Estimates, from a fitted model

For each compound: ML-estimated polycrystalline shear modulus [gigapascals]; ML-estimated volume per atom [Å³]; ML-estimated formation enthalpy [eV/at.]; ML-estimated bulk modulus B [GPa]
intermetallic Ce₀.₀₂Sc₀.₉₈: 29.7, 25.3, -0.14, 55
SbNbV (Im-3m): 61, 17.82, -0.29, 129
Co0.88Sn0.12 (Fm-3m): 72, 12.19, -0.03, 166
cesium vanadium sulfide Cs₂VS₃: 8.7, 32.4, -1.32, 18.6
gallium arsenide Ga₁₁As₂: 34.2, 20.8, -0.09, 54
Ga₂V₂MnLu₂O₁₂: 53, 12.23, -2.77, 135
intermetallic SrNbTi: 17.4, 27.3, 0.09, 38.9
iron titanium oxide Fe₁.₇₁Ti₀.₂₉O₃: 72, 10.54, -1.98, 194
zirconium vanadium carbide Zr₂V₂C₃: 129, 12.32, -0.80, 196
Sr₄B₈H₆SO₂₂: 30.2, 10.34, -2.47, 56
Fe₂O₄Se: 36.5, 12.54, -1.34, 88
Er2Bi: 32.8, 27.9, -0.77, 64
intermetallic EuFe₉Pt₆: 65, 14.79, -0.28, 173
Ti2VSn: 47.4, 17.02, -0.32, 125
calcium arsenide Ca₆As₂₃: 23.6, 23.9, -0.52, 41.0
Ti₃Si₀.₂₁Ge₀.₇₉C₂: 133, 12.21, -0.90, 182
SrNa₂O₂: 42.9, 15.19, -2.15, 66
tungsten trisulfide (WS₃): 20.2, 21.4, -0.53, 27.6
titanium carbide Ti₆C₅: 170, 11.08, -0.96, 230
intermetallic FeRh₅ (Cmmm): 126, 13.58, -0.04, 241
zinc palladium fluoride Zn₂PdF₆: 33.0, 12.26, -2.30, 95
strontium cobalt nickel antimonide SrCo₁.₈₅Ni₀.₁₅Sb₂: 30.8, 21.1, -0.46, 58
As4Bi4HgS: 17.7, 27.1, -0.08, 44.8
niobium dicarbide (NbC₂): 208, 9.68, -0.34, 293
Cl₂Xe: 4.43, 34.6, -0.16, 7.7
Nd2Os2W2O13: 50, 13.22, -2.30, 127
titanium diphosphide (TiP₂): 99, 14.40, -0.88, 151